- AgErS2(001) (P-42_1m, No. 113): ML-r²SCAN (remark: 4f levels left out) ionization energy 5.53 eV
- CsS (011) (Immm)/Se (10-10) (P3_121) interface: ML-r2SCAN+rVV10 with HSE06 band edges valence offset (film less substrate) 0.68 eV
- HfCs2S3(001) (P2_1/m, No. 11): ML-r2SCAN+rVV10 surface energy 0.28 J/m²
- NiV/amorphous ZrO2: ML-r²SCAN (remark: a learned potential made the glass; this method failed a lab check) effective work function 4.14 eV